# Surrogate-model predictions for possibly hypothetical materials (not simulated directly)

Formula, Space group, Case, Theory, Remark, Result
YCuO2, C2/c, "neutral O vacancy, O-rich", ML-DFT (r2SCAN), -, defect formation energy 5.15 eV
CaSi2, I41/amd, "Si migration by the vacancy mechanism, path: the easiest", ML-r2SCAN on a learned potential's paths, -, migration barrier 0.48 eV
interface between PtTa and a-HfSiO4, -, -, ML-DFT (r2SCAN), a learned potential made the glass, unrelaxed work of separation 1.65 J/m²
amorphous Pb45Al40Hf15 oxide, -, -, ML-DFT (r2SCAN), a learned potential made the glass, static dielectric constant 16.1
Li3MnAsO6, #5, -, ML-hybrid DFT (HSE06), -, predicted band gap 4.24 eV
LiIn2B3MoO11, #2, -, ML-DFT (r2SCAN), without LO-TO splitting, top optical phonon 1331 cm⁻¹
Sr2Ca3Mn2Sb2O4, P3, at 300 K, ML-r2SCAN+rVV10, -, isotopically pure lattice thermal conductivity 2.93 W/(m K)
Na3TaSe4, #114, -, ML-DFT (r2SCAN), -, electronic permittivity by r2SCAN 4.32
La2PdAgSb4, #115, (001) slab, an ML model of the study of adsorption in HSE06 (starting from r2SCAN's structures), -, adsorption energy of N by HSE06 0.36 eV
glassy La0.41Al0.42Si0.17O1.585, -, -, ML-DFT (r2SCAN), a learned potential made the glass, formation energy -3.37 eV/atom
Cs4Au2Br7Cl7, Pc, (210) surface, ML-DFT (r2SCAN), -, ionization potential 6.72 eV
interface between La3Au and a-ZrO2, -, -, ML-DFT (r2SCAN), a learned potential made the glass; this method failed a lab check, effective work function 3.57 eV
"interface of AlAs with ZnxCd1−xS (x = 0.6875), coherently strained to (001)-oriented In0.375Al0.625As", -, -, ML-HSE06+SOC, this method failed a lab check, hole barrier from the first layer into the second 0.89 eV
CuGa3P4, #121, (102) slab, ML-r2SCAN+rVV10, -, surface energy 0.95 J/m²
Ba2Si2IrOs, #1, (001) slab, an ML model of the study of adsorption in HSE06 (starting from r2SCAN's structures), -, adsorption energy of N by HSE06 -0.23 eV
Fm-3m CaF2(110) on I-43d Bi4Si3O12(100), -, -, ML-r2SCAN+rVV10 with HSE06 band edges, -, valence offset (film less substrate) -2.11 eV